Estimated by a model fitted to DFT

At the ML-predicted r2SCAN+rVV10 level, R-3c Ti2O3(01-12) on R-3c NdAlO3(01-12) (remark: this method failed a lab check: work of separation) shows an ideal work of separation of 2.1 J/m2.

At the ML-predicted r2SCAN+rVV10 level, the C49-type TiSi₂(010)–Ca(001) interface (remark: this method has passed no lab check, and failed one on pairs that react) shows an ideal work of separation of 2.1 J/m2.

At the ML-predicted r2SCAN+rVV10 level, TiAl(101) on GaF₃(0001) (remark: this method failed a lab check: work of separation) shows an ideal work of separation of 2.5 J/m2.

According to ML-predicted r2SCAN+rVV10, Fm-3m Ni(110) on P63/mmc Zn(0001) has an ideal work of separation of 3.6 J/m2.